These calculated values have been blurred a little, so none is exact

The 1NN complex of the Mg-on-Hf substitution with the Li interstitial in monoclinic HfO2 was studied in approximate HSE06 (remark: the host may rearrange around Mg_Hf–Li_i(+1)), where its complex binding energy, Mg_Hf(0) + Li_i(+1) → Mg_Hf–Li_i(+1) equals 0.75 eV.